Calculated results with some random noise added

{"compound": "HfO2", "space_group": "Pca21", "system": "C on O's site next to Ta on Hf's site", "method": "approximate hybrid DFT (HSE06)", "remark": "some electrons of C_O–Ta_Hf(-5) may be the host's own; C_O–Ta_Hf(-5) may not be converged; some electrons of Ta_Hf(-3) may be the host's own", "association energy for C_O′′ + Ta_Hf′′′ ⇌ (C_O–Ta_Hf)′′′′′ (positive means attraction) [eV]": -0.14}